GaAl3N4 (space group Pm), N on Al's site by ML-r2SCAN with HSE06 band edges (remark: further charges may be stable) -> (+1/0) charge transition level above the VBM 2.27 eV
In2AlSb3 (space group I-4m2), In on Sb's site by ML-HSE06 (remark: further charges may be stable) -> (+1/0) charge transition level above the VBM 0.11 eV
La2O2Se (space group I4/mmm), O vacancy by ML-DD-RSH-CAM (remark: further charges may be stable) -> (+1/0) charge transition level above the VBM 3.08 eV
Ca$_{5}$La$_{2}$P$_{6}$ (space group Pbam, no. 55), substitutional O impurity at the P site by ML-r2SCAN with HSE06 band edges (remark: further charges may be stable) -> (+1/0) charge transition level above the VBM 0.77 eV
Be2SnSiAs4 (space group I-4), O on As's site by ML-HSE06 (remark: further charges may be stable) -> (+1/0) charge transition level above the VBM 0.25 eV
Sr$_{4}$Si$_{2}$O$_{7}$F$_{2}$ (space group P2$_{1}$/c, no. 14), F vacancy defect by ML-DD-RSH-CAM (remark: further charges may be stable) -> (+1/0) charge transition level above the VBM 6.16 eV
InGa$_{2}$Sb$_{3}$ (space group Cc, no. 9), substitutional Mg impurity at the Ga site by ML-DD-RSH-CAM (remark: further charges may be stable) -> (+1/0) charge transition level above the VBM 0.01 eV
anosovite-type tantalum(V) nitride, N self-interstitial by ML-r2SCAN with HSE06 band edges (remark: further charges may be stable) -> (+1/0) charge transition level above the VBM 1.14 eV
Sr2Bi2Te5 (space group P-3m1), interstitial Bi by ML-HSE06 (remark: further charges may be stable) -> (+1/0) charge transition level above the VBM 1.22 eV
calcium molybdate (CaMoO$_{4}$) (space group I4$_{1}$/a, no. 88), interstitial H by ML-DD-RSH-CAM (remark: further charges may be stable) -> (+1/0) charge transition level above the VBM 4.40 eV
MnRhO$_{3}$F (space group P2$_{1}$/c, no. 14), substitutional Ga impurity at the Mn site by ML-HSE06 (remark: further charges may be stable) -> (+1/0) charge transition level above the VBM 0.29 eV
CoAl$_{2}$Se$_{4}$ (space group R$\bar{3}$m, no. 166), substitutional Ni impurity at the Co site by ML-HSE06 (remark: further charges may be stable) -> (+1/0) charge transition level above the VBM 0.12 eV
RuSi$_{31}$ (space group Cm, no. 8), substitutional O impurity at the Si site by ML-r2SCAN with HSE06 band edges (remark: further charges may be stable) -> (+1/0) charge transition level above the VBM 0.32 eV
BaMn2O3 (space group P41212), V on Mn's site by ML-r2SCAN with HSE06 band edges (remark: further charges may be stable) -> (+1/0) charge transition level above the VBM 2.22 eV
C5H3BrN2S (space group P21/c), H vacancy by ML-r2SCAN+rVV10 with HSE06 band edges (remark: further charges may be stable) -> (+1/0) charge transition level above the VBM 1.08 eV
RuAl$_{2}$ (space group Fddd, no. 70), substitutional Si impurity at the Al site by ML-r2SCAN with HSE06 band edges (remark: further charges may be stable) -> (+1/0) charge transition level above the VBM 0.57 eV